Surrogate-model predictions

crystal  space group  system  method  result
3C-SiC  -  Te at a site normally held by C in the first coordination shell of Al occupying one Si site  ML-estimated HSE06  binding energy of the complex formed via Al_Si(-1) + Te_C(+2) → Al_Si–Te_C(+1) 1.31 eV
monoclinic HfO2  -  nearest-neighbor pair of an extra, interstitial Ni atom and a Mg_Hf substitution  surrogate HSE06  association energy for Mg_Hf(-2) + Ni_i(+2) → Mg_Hf–Ni_i(0) 1.94 eV
silicon  -  C on Si's site next to F on Si's site  ML-estimated HSE06  charge-conserving binding energy for C_Si(0) + F_Si(+1) → C_Si–F_Si(+1) 1.12 eV
alpha-Al2O3  R-3c  iron substituting for aluminum paired with zinc on the aluminum site  surrogate HSE06  pair binding energy (Fe_Al(+1) + Zn_Al(0) → Fe_Al–Zn_Al(+1)) 0.63 eV